At the ML-r2SCAN meta-GGA level, BaAl₃ in P6₃/mmc shows a bulk modulus −V(∂P/∂V) of 43 GPa.